# Output of a DFT surrogate for possibly hypothetical materials (not first-principles results)

ML-RPBE gives the monoclinic BiCu4Ga2Sr(0 1 0) surface in C2 a RPBE ΔE_ads(*C) of 3.39 eV.
ML-r2SCAN+rVV10 gives the (11-20) surface of Y2Sc2SnGeTe8 in P-6c2 an ionization potential of 4.88 eV.
ML-r²SCAN predicts that Rh2CuBi in Fm-3m has a modulus of rigidity (G) of 35.2 GPa.
ML-r2SCAN+rVV10 gives trigonal F3OP in P-3m1 an electron band mass of 0.67 m_0.
ML-r2SCAN+rVV10 predicts that F-43m ZnTe(111)A on R-3m CuAlO2(01-12) (remark: this method failed a lab check) has a separation work of 0.58 J/m².
ML-r²SCAN predicts that NiAs/6H-SiC (0001) has an interface energy per unit area of 1.51 J/m².
ML-r2SCAN+rVV10 with HSE06 band edges gives Ti (0001)/monolayer MoSSe (Se side down) (remark: this method failed a lab check) a Schottky barrier Φ_n of 0.88 eV.
ML-r²SCAN predicts that a-Ge10.4Ti8.8Si8.1Ta5.2O67.5 (remark: a learned potential made the glass) has a static dielectric constant of 9.1.
ML-r²SCAN gives the (111) surface of Ca3Ni2Si2 in Pbcm a surface energy of 0.97 J/m².
ML-r2SCAN+rVV10 gives monoclinic Br12Cs4GdLi2Y in P21 a bulk elastic modulus of 16.4 GPa.
ML-r²SCAN gives orthorhombic CaCuGa in Imma a formation enthalpy of -0.33 eV/atom.
ML-HSE06 predicts that rhombohedral Ac5Lu3O12 in R-3 has an estimated band-gap energy of 4.53 eV.
ML-r²SCAN predicts that CoSn2 on AlGaSb2(110) has an interface energy per unit area of 0.61 J/m².
ML-r²SCAN gives Ca2InAsSF8 in Pmm2 an electronic part of the relative permittivity at the r²SCAN level of 2.71.
ML-HSE06+SOC predicts that In0.5Al0.0625Ga0.4375As/InxAl1−xAs (x = 0.375) on a (001) Si substrate (remark: this method failed a lab check) has a conduction band offset ΔE_c (positive if lower in In0.5Al0.0625Ga0.4375As) of 0.31 eV.
ML-r2SCAN+rVV10 predicts that the (110) surface of CdAl4P4S in I-4 has an ionization potential of 5.97 eV.
ML-r²SCAN predicts that Sr8Mn4Ga15Si4B5 in F-43m has an estimated band-gap energy of 0.00 eV.
ML-revTPSS predicts that Y14Zn3In10Ni11 in Imm2 has an estimated band-gap energy of 0.00 eV.
ML-r2SCAN with HSE06 band edges predicts that gallium-site magnesium (MgGa) in tetragonal BCu2GaS4 in I-4 (remark: further charges may be stable) has a (0/-) charge transition level above the VBM of 0.15 eV.
ML-r²SCAN predicts that the crystalline Os3Tc–a-Al2O3 interface, with 7 O/nm² at the interface (remark: a learned potential made the glass; this method failed a lab check) has an effective work function of 5.91 eV.
ML-r2SCAN+rVV10 gives orthorhombic PdS2V in Pbam an estimated band-gap energy of 0.00 eV.
ML-r²SCAN predicts that CaCdSi in P-62m has an estimated band-gap energy of 0.00 eV.
ML-r2SCAN+rVV10 predicts that rhombohedral Mg4N3Na in R-3m has an average lattice thermal conductivity κ_L at 300 K without isotope scattering (Boltzmann transport equation, r2SCAN) of 10.4 W/mK.
ML-HSE06+SOC gives In0.9375Al0.0625As0.9375Sb0.0625/In0.1875Al0.8125As0.5Sb0.5 on a (001) InAs substrate (remark: this method failed a lab check) a conduction band offset ΔE_c (positive if lower in In0.9375Al0.0625As0.9375Sb0.0625) of 1.13 eV.